Estimates, from a fitted model

The standard ML-estimated lattice constant c of Mo₀.₈₁Ti₀.₀₃₄B₁.₄Si₀.₆ [P6/mmm] is 5.6 Å.

Fe₀.₉₈Sm₀.₀₂F₃ [R3̄c]? ML-estimated lattice constant c is 23.6 Å.